# Machine-learning estimates for possibly hypothetical materials (not first-principles results)

compound, space group, method, interband ε2 (0.5 eV)
Sr2Ag3Ge2, C2/m, ML-r2SCAN, 29.2